# Neural-network predictions for known or invented materials

[an ML model of the study of adsorption in HSE06 (starting from r2SCAN's structures)] OsNiAl₄ (space group P2, monoclinic), (021) face: E_ads of OH (HSE06) = -1.43 eV
[ML-RPBE] Au₂Pt₃Ni₄Ti₃O₃ (space group P3m1, trigonal), (011̄2) face: adsorption energy of CH₃ calculated with the RPBE functional = 0.45 eV
[an ML model of the study of adsorption in HSE06 (starting from r2SCAN+rVV10's structures)] Co₂BaGeP (space group P2/m, monoclinic), (120) face: E_ads of HCOO (HSE06) = -2.61 eV
[ML-RPBE] Sc₃CSb (space group Cmmm, orthorhombic), (010) face: RPBE ΔE_ads(*H) = -0.56 eV
[ML-RPBE] Ba₄Nb₂Dy (space group I4/mmm, tetragonal), (101) face: RPBE ΔE_ads(*N) = -1.76 eV
[ML-RPBE] Ni₅PrSi₂ (space group P4/mmm, tetragonal), (100) face: RPBE ΔE_ads(*H) = -0.66 eV
[ML-RPBE] In₃Pd₁₂Hf (space group P4/mmm, tetragonal), (001) face: RPBE ΔE_ads(*S) = -1.29 eV
[ML-RPBE] LiGeSe₂ (space group P2₁/c, monoclinic), (100) face: RPBE ΔE_ads(*O) = 1.62 eV
[ML-BEEF-vdW, on RPBE's structures] RhLaGeO (space group P4/nmm, tetragonal), (100) face: energy of adsorption Ead of hydrogen at the BEEF-vdW level = -0.37 eV
[ML-RPBE] TmFe4B (space group P6/mmm), (11-22) surface: adsorption energy of CH₃ calculated with the RPBE functional = 0.18 eV
[ML-DFT (r2SCAN)] OsSc₂BaGe (space group P4/nmm, tetragonal), (001) face: Ead of H using r²SCAN = -0.34 eV
[an ML model of the study of adsorption in HSE06 (starting from r2SCAN's structures)] SnAl₃ZnAs₅ (space group P1̄, triclinic), (110) face: fluorine adsorption energy calculated with the HSE06 hybrid functional = -0.73 eV
[ML-RPBE] La2AgAu (space group P21/m), (001) surface: adsorption energy of CO calculated with the RPBE functional = -1.29 eV
[ML-DFT (r2SCAN)] Ta7In2C6 (space group P63/mmc), (11-24) surface: Ead of H using r²SCAN = -0.69 eV
[ML-DFT (r2SCAN)] AgNi₂La₂ (space group Cmmm, orthorhombic), (010) face: Ead of Cl using r²SCAN = -2.68 eV
[ML-RPBE] Rh₂Sb₅ (space group C2/c, monoclinic), (201̄) face: adsorption energy of CO calculated with the RPBE functional = -1.05 eV
[ML-DFT (r2SCAN)] KRbNiAs₂Pd₂₉O₂ (space group P1, triclinic), (001) face: Ead of H using r²SCAN = -0.47 eV
[an ML model of the study of adsorption in HSE06 (starting from r2SCAN's structures)] HfZrGeO6 (space group P321), (10-10) surface: E_ads of NH₃ (HSE06) = -1.51 eV
[ML-RPBE] AlPdB3 (space group Cmcm), (010) surface: RPBE ΔE_ads(*H) = -0.14 eV
[ML-RPBE] MgDy₂Ge₂ (space group P4/mbm, tetragonal), (201) face: RPBE ΔE_ads(*O) = -2.25 eV
[ML-DFT (r2SCAN)] HfCBe4 (space group F-43m), (111) surface: Ead of H using r²SCAN = -1.16 eV
[ML-RPBE] Ni₄HfAs₄ (space group C2/m, monoclinic), (110) face: RPBE ΔE_ads(*H) = 0.01 eV
[an ML model of the study of adsorption in HSE06 (starting from r2SCAN's structures)] Nb₁₂Ti₅Zr₅Th₈ (space group C2/m, monoclinic), (010) face: E_ads of OH (HSE06) = -2.31 eV
[ML-RPBE] InBiNa₂Se₄ (space group P2/c, monoclinic), (120) face: RPBE ΔE_ads(*N) = 2.34 eV
[ML-DFT (r2SCAN)] Ga₇Co₅Sc (space group Imm2, orthorhombic), (100) face: Ead of C using r²SCAN = 2.04 eV
[ML-DFT (r2SCAN)] Au₂Pd₃CaLi₃ (space group P6̄m2, hexagonal), (303̄1) face: Ead of O using r²SCAN = -0.59 eV
[ML-RPBE] Ga₂TlLi₃O₆ (space group Pc, monoclinic), (010) face: adsorption energy of OH calculated with the RPBE functional = 1.26 eV
[ML-RPBE] Rh7InAs2 (space group I4/mmm), (116) surface: RPBE ΔE_ads(*O) = 0.62 eV
[an ML model of the study of adsorption in HSE06 (starting from r2SCAN+rVV10's structures)] AlPdGe (space group Amm2, orthorhombic), (113) face: oxygen adsorption energy calculated with the HSE06 hybrid functional = -0.72 eV
[ML-RPBE] CaAu (space group Pm-3m), (111) surface: adsorption energy of CH₃ calculated with the RPBE functional = 0.84 eV
[an ML model of the study of adsorption in HSE06+D4 (starting from r2SCAN's structures)] Pd5Te (space group C2/m), (31-3) surface: energy change on carbon adsorption using the HSE06 hybrid functional with Grimme's D4 dispersion = 2.23 eV
[ML-DFT (r2SCAN)] B₄La₃N₆ (space group R3̄m, rhombohedral), (0001) face: r²SCAN adsorption energy of CO = -1.18 eV